Mg2ScZr (P4mm), neutral missing Zr atom, Zr-rich chemical potentials by ML-r2SCAN => formation enthalpy 2.0 eV
GaTi3V2 (P6_3/mmc), neutral missing Ga atom, Ga-rich chemical potentials by ML-r2SCAN => formation enthalpy 3.3 eV
Ac3CeO8Rb3 (R-3m), neutral missing O atom, O-rich chemical potentials by ML-r2SCAN => formation enthalpy 5.8 eV
CuPdRhS4 (Imma), neutral missing S atom, S-rich chemical potentials by ML-r2SCAN+rVV10 => formation enthalpy 2.0 eV
HfP2Zr (Cm), neutral missing Hf atom, Hf-rich chemical potentials by ML-r2SCAN => formation enthalpy 3.5 eV
Cu4GaPu (Cmmm), neutral missing Cu atom, Cu-rich chemical potentials by ML-r2SCAN => formation enthalpy 0.9 eV
Sn3Te3Y10 (P-62m), neutral missing Te atom, Te-rich chemical potentials by ML-r2SCAN+rVV10 => formation enthalpy 4.3 eV
BiSe2Ti (P2/c), neutral missing Se atom, Se-rich chemical potentials by ML-r2SCAN+rVV10 => formation enthalpy 2.6 eV
PbSeSnTe (R3m), neutral missing Se atom, Se-rich chemical potentials by ML-r2SCANh => formation enthalpy 2.5 eV
In2O6Zn3 (R3), neutral missing O atom, O-rich chemical potentials by ML-r2SCAN => formation enthalpy 3.7 eV
CaO6SbW (P-1), neutral missing W atom, W-rich chemical potentials by ML-r2SCAN+U => formation enthalpy 7.4 eV
LaNiB (P-6), neutral Ni vacancy, Ni-rich by ML-r2SCAN => formation enthalpy 1.7 eV
BiNaS2 (C2/c), neutral missing S atom, S-rich chemical potentials by ML-r2SCAN => formation enthalpy 1.9 eV
B2Ni (P6/mmm), neutral missing B atom, B-rich chemical potentials by ML-r2SCAN => formation enthalpy -0.3 eV
AgBiTe2 (R-3m), neutral missing Ag atom, Ag-rich chemical potentials by ML-r2SCAN+rVV10 => formation enthalpy 0.1 eV
CaGePtS5 (C2/c), neutral missing S atom, S-rich chemical potentials by ML-r2SCAN => formation enthalpy 0.9 eV
AsBeCs4Ga3O16Ti3 (P1), neutral missing O atom, O-rich chemical potentials by ML-r2SCAN => formation enthalpy 2.1 eV
MgS4Zn3 (I-42m), neutral missing S atom, S-rich chemical potentials by ML-r2SCAN+rVV10 => formation enthalpy 4.2 eV
Ir3Zn5 (Cmmm), neutral missing Ir atom, Ir-rich chemical potentials by ML-r2SCAN => formation enthalpy 0.4 eV
Mn3Ir5 (Cmmm), neutral Ir vacancy, Ir-rich by ML-r2SCAN => formation enthalpy 2.1 eV
Hf3InN (Cmcm), neutral missing N atom, N-rich chemical potentials by ML-r2SCAN => formation enthalpy 4.6 eV
SiTe8V4 (F-43m), neutral missing Si atom, Si-rich chemical potentials by ML-r2SCAN+rVV10 => formation enthalpy 0.9 eV
N2OsTc3 (P6_3/mmc), neutral missing N atom, N-rich chemical potentials by ML-r2SCAN => formation enthalpy 1.2 eV
AgGeLiS4Sr (I-4), neutral missing S atom, S-rich chemical potentials by ML-r2SCAN => formation enthalpy 2.1 eV
RhAsO (R3), neutral As vacancy, As-rich by ML-r2SCAN+rVV10 => formation enthalpy 3.1 eV
KO8TaV2 (Pnma), neutral missing Ta atom, Ta-rich chemical potentials by ML-r2SCAN => formation enthalpy 15.5 eV
Ba2HfO3RuSi (P4/nmm), neutral missing O atom, O-rich chemical potentials by ML-r2SCAN => formation enthalpy 6.3 eV
MgO4SrZn2 (I-42m), neutral missing Mg atom, Mg-rich chemical potentials by ML-r2SCAN => formation enthalpy 8.2 eV
Rh8Al (I4/mmm), neutral Rh vacancy, Rh-rich by ML-r2SCAN => formation enthalpy 1.5 eV
Be2N2Ti (P6_3/mmc), neutral missing N atom, N-rich chemical potentials by ML-r2SCAN => formation enthalpy 4.6 eV
CoFSeSr (P4/nmm), neutral missing F atom, F-rich chemical potentials by ML-r2SCAN => formation enthalpy 6.3 eV
MgNb4O8 (Cm), neutral missing O atom, O-rich chemical potentials by ML-r2SCAN => formation enthalpy 5.4 eV